# Estimates from a network trained on simulations for known or invented materials (not first-principles results)

| Crystal | Symmetry | Method | in-plane (ab) electron effective mass [m₀] |
|---|---|---|---|
| trigonal BaTiIrO6 | P312, No. 149 | ML-DFT-r2SCAN | 5.0 |
| trigonal SiTe2Se2 | P3_1, No. 144 | ML-r2SCAN+rVV10 | 0.83 |
| hexagonal Tb3CuSiSe7 | P6_3, No. 173 | ML-DFT-r2SCAN | 0.79 |
| rhombohedral Na2Mn3I2Cl6 | R-3m, No. 166 | ML-r2SCAN+U+rVV10 | 2.19 |
| Al8CuAs4Au3Se2S6 | I-4m2 | ML-r2SCAN+rVV10 | 0.212 |
| rhombohedral SrCaF4 | R-3m, No. 166 | ML-DFT-r2SCAN | 0.54 |
| Al2H2Se | R-3m | ML-r2SCAN+rVV10 | 0.47 |
| rhombohedral Bi2Ge3Te6 | R-3m, No. 166 | ML-r2SCAN+rVV10 | 0.168 |
| tetragonal BaGeP2 | I-42d, No. 122 | ML-DFT-r2SCAN | 0.43 |
| Ba5Lu8Co4O21 | I4/m | ML-r2SCAN+U | 6.1 |
| tetragonal Tl3Tc2OCl10 | I4/mmm, No. 139 | ML-r2SCAN+rVV10 | 11.1 |
| rhombohedral SrTeF6 | R-3, No. 148 | ML-DFT-r2SCAN | 1.84 |
| LaFAt2 | P63/mmc | ML-r2SCAN+rVV10 | 2.14 |
| tetragonal Li2K2OCl2 | I4/mmm, No. 139 | ML-r2SCAN+rVV10 | 0.50 |
| Ra2PbThO6 | R-3 | ML-DFT-r2SCAN | 0.54 |
| tetragonal CsCeTeSe | P-4m2, No. 115 | ML-r2SCAN+rVV10 | 12.9 |
| tetragonal LaGdO2Te | I4mm, No. 107 | ML-DFT-r2SCAN | 3.7 |
| rhombohedral CaInCl3 | R3m, No. 160 | ML-DFT-r2SCAN | 0.75 |
| rhombohedral SrCaPBr | R3m, No. 160 | ML-r2SCAN+rVV10 | 0.49 |
| tetragonal Ac2RuO5 | I4/m, No. 87 | ML-DFT-r2SCAN | 9.7 |
| K6MgO4 | P63mc | ML-DFT-r2SCAN | 0.51 |
| rhombohedral Rb2TlScF6 | R-3, No. 148 | ML-DFT-r2SCAN | 1.14 |
| trigonal KSbTeO6 | P312, No. 149 | ML-DFT-r2SCAN | 0.45 |
| hexagonal Cs2LiC6N9 | P6_3/m, No. 176 | ML-DFT-r2SCAN | 0.94 |
| trigonal Ra3CdGe2O8 | P-3m1, No. 164 | ML-DFT-r2SCAN | 0.32 |
| tetragonal NaZnVO4 | I-4, No. 82 | ML-DFT-r2SCAN | 3.0 |
| rhombohedral Ca6Ga2As2Se5 | R3m, No. 160 | ML-r2SCAN+rVV10 | 0.34 |
| trigonal Cs3As2Br6Cl3 | P-3m1, No. 164 | ML-r2SCAN+rVV10 | 0.38 |
| tetragonal RaSm2Sc2O7 | P4_2/mnm, No. 136 | ML-DFT-r2SCAN | 0.91 |
| Gd2PoTe2 | P-3m1 | ML-r2SCAN+rVV10 | 0.61 |
| trigonal RbBeVCl6 | P-31c, No. 163 | ML-r2SCAN+U | 12.5 |
| CsBa3SnSb2P5 | P63mc | ML-r2SCAN+rVV10 | 0.57 |